formula; method; segregation free energy at grain boundaries (ΔF_seg) [eV]
Te impurity in HCP Co at T = 800 K; ML-DFT (r2SCAN); -0.8
Y impurity in HCP Co at T = 550 K; ML-DFT (r2SCAN); -1.4
copper containing dissolved nitrogen at 600 kelvin; ML-DFT (r2SCAN); -0.6
rhodium containing dissolved mercury at 550 kelvin; ML-DFT (r2SCAN); -0.7
aluminum containing dissolved hafnium at 550 kelvin; ML-DFT (r2SCAN); -0.3
H in Ni at 750 K; ML-DFT (r2SCAN); -0.3
titanium containing dissolved lead at 700 kelvin; ML-DFT (r2SCAN); -0.3
ruthenium containing dissolved indium at 750 kelvin; ML-DFT (r2SCAN); -0.7
ruthenium containing dissolved magnesium at 800 kelvin; ML-DFT (r2SCAN); -0.6
aluminum containing dissolved fluorine at 750 kelvin; ML-DFT (r2SCAN); -0.7
copper containing dissolved rhodium at 650 kelvin; ML-DFT (r2SCAN); -0.1
ruthenium containing dissolved strontium at 900 kelvin; ML-DFT (r2SCAN); -1.6
palladium containing dissolved ruthenium at 750 kelvin; ML-DFT (r2SCAN); -0.2
palladium containing dissolved iron at 550 kelvin; ML-DFT (r2SCAN); -0.1
N in Cu at 400 K; ML-DFT (r2SCAN); -0.7
aluminum containing dissolved bromine at 750 kelvin; ML-DFT (r2SCAN); -1.6
molybdenum containing dissolved lithium at 750 kelvin; ML-DFT (r2SCAN); -0.6
Mg in Cu at 900 K; ML-DFT (r2SCAN); -0.4
tantalum containing dissolved aluminum at 600 kelvin; ML-DFT (r2SCAN); -0.6
aluminum containing dissolved indium at 400 kelvin; ML-DFT (r2SCAN); -0.5
Fe in Au at 600 K; ML-DFT (r2SCAN); -0.1
iridium containing dissolved fluorine at 450 kelvin; ML-DFT (r2SCAN); -1.6
rhodium containing dissolved oxygen at 600 kelvin; ML-DFT (r2SCAN); -1.2
nickel containing dissolved bromine at 600 kelvin; ML-DFT (r2SCAN); -1.3